Predictions of a model fitted to DFT for materials that may not exist (not calculations).

With ML-r2SCAN+U, we obtain for Ag1 Co1 O4 P1 in #62 (remark: without LO-TO splitting) a highest zone-center phonon frequency of 1093 cm⁻¹. With ML-r2SCAN+rVV10, we obtain for Au1 Co1 Ir1 Ni1 S8 in #15 a formation energy of -0.3 eV per atom.